Estimates for ideal, clean interfaces

- Sn(110)/PtCoO2(01-12) interface: ML-predicted r²SCAN+rVV10 W_sep 1.66 J/m²
- Cu2CdGeSe4(001)/BiOCl(001) interface: ML-predicted r²SCAN+rVV10 W_sep 0.37 J/m²
- Fm-3m YH2(111) on P-3m1 La2O2Se(0001): ML-predicted r²SCAN+rVV10 (remark: this method failed a lab check: work of separation) W_sep 0.81 J/m²
- MgB2(10-11)/Zr3Te(110) interface: ML-predicted r²SCAN+rVV10 W_sep 3.61 J/m²
- Ta3AlC2(0001)/LaRh2(111) interface: ML-predicted r²SCAN+rVV10 W_sep 3.46 J/m²
- Pm-3m TbZn(111) on Pnma SrCaGe(100): ML-predicted r²SCAN+rVV10 (remark: this method failed a lab check: work of separation) W_sep 1.61 J/m²
- Ru2Si(010)/Pd3S(001) interface: ML-predicted r²SCAN+rVV10 W_sep 3.11 J/m²
- LaPb3(110)/Zr2Si(211) interface: ML-predicted r²SCAN+rVV10 W_sep 2.03 J/m²
- Ti3AlC2(0001)/YSi(001) interface: ML-predicted r²SCAN+rVV10 W_sep 2.71 J/m²
- WB2(0001)/hexagonal Si3N4(0001) interface: ML-predicted r²SCAN+rVV10 (remark: this method failed a lab check: work of separation) W_sep 3.79 J/m²
- Cd(0001) in contact with SrMoO4(112): ML-predicted r²SCAN+rVV10 (remark: this method failed a lab check: a work of adhesion's change between two substrates) W_sep 0.42 J/m²
- CuZn(110) in contact with MgTiO3(0001): ML-predicted r²SCAN+rVV10 (remark: this method failed a lab check: a work of adhesion's change between two substrates) W_sep 0.77 J/m²
- LiGa(110)/PbSe(110) interface: ML-predicted r²SCAN+rVV10 (remark: this method failed a lab check: work of separation) W_sep 1.04 J/m²
- Pd(110)/Y6WO12(11-20) interface: ML-predicted r²SCAN+rVV10 (remark: this method failed a lab check: work of separation) W_sep 1.36 J/m²
- Cs2O(0001)/GaPO4(0001) interface: ML-predicted r²SCAN+rVV10 W_sep 1.14 J/m²
- PtTe2(0001)/NiB(010) interface: ML-predicted r²SCAN+rVV10 W_sep 1.14 J/m²
- LiGa(111)/TbMg(100) interface: ML-predicted r²SCAN+rVV10 W_sep 1.77 J/m²
- MgSc2S4(110)/CuGaS2(110) interface: ML-predicted r²SCAN+rVV10 W_sep 0.67 J/m²
- V3S(101)/Cu3Sn(100) interface: ML-predicted r²SCAN+rVV10 W_sep 2.71 J/m²
- Pnnm PtGe2(101) on Pm-3m TmMg(110): ML-predicted r²SCAN+rVV10 W_sep 3.14 J/m²
- Ag2BaSnSe4(010)/RbDyS2(0001) interface: ML-predicted r²SCAN+rVV10 W_sep 0.31 J/m²
- P6222 NbSi2(0001) on R-3m PdCoO2(01-15): ML-predicted r²SCAN+rVV10 W_sep 3.41 J/m²
- PdSb2(111)/ScB2(10-11) interface: ML-predicted r²SCAN+rVV10 W_sep 2.48 J/m²
- I4/mcm Fe2B(001) on Fm-3m Ir(100): ML-predicted r²SCAN+rVV10 W_sep 5.73 J/m²
- Pnma SrY2O4(100) on Fm-3m SrF2(111): ML-predicted r²SCAN+rVV10 W_sep 0.53 J/m²
- ZnGa2O4(111)/Ba2CaWO6(101) interface: ML-predicted r²SCAN+rVV10 W_sep 2.95 J/m²
- Fm-3m ThGe(100) on Fm-3m BaS(100): ML-predicted r²SCAN+rVV10 (remark: this method failed a lab check: work of separation) W_sep 0.54 J/m²
- CaHCl(001)/HfSe3(101) interface: ML-predicted r²SCAN+rVV10 W_sep 0.26 J/m²
- TaNi3(010)/Ru(10-10) interface: ML-predicted r²SCAN+rVV10 W_sep 5.31 J/m²
- SrSnO3(010)/Co3O4(100) interface: ML-predicted r²SCAN+rVV10 W_sep 2.41 J/m²
- PdCoO2(01-15)/SrCaGe(001) interface: ML-predicted r²SCAN+rVV10 (remark: this method failed a lab check: work of separation) W_sep 2.37 J/m²
- RuAl(110)/ZrS3(001) interface: ML-predicted r²SCAN+rVV10 (remark: this method failed a lab check: work of separation) W_sep 1.7 J/m²